Approximate values from a learned model for materials that may not exist (not simulated directly)

We ran ML-r2SCAN+rVV10 with HSE06 band edges on S vacancy in PrPS3 (Pnma) (in the growth that favours it most) (remark: further charges may be stable) and found that its formation energy with Fermi level in mid gap is 1.1 eV.